According to ML-r²SCAN+rVV10 with HSE06 band edges, the interface between RuAl (110) and SrO (001) has a ΦBn of 2.09 eV. According to ML-r²SCAN+rVV10 with HSE06 band edges, the interface between Bi (0001) and LiGaO2 (100) has a ΦBn of 1.79 eV. According to ML-r²SCAN+rVV10 with HSE06 band edges, the interface between Pt3Sn (111) and PbWO4 (101) has a ΦBn of 2.40 eV. At the ML-r²SCAN+rVV10 with HSE06 band edges level, the interface between W (110) and Sr2TiO4 (001) shows a ΦBn of -0.19 eV.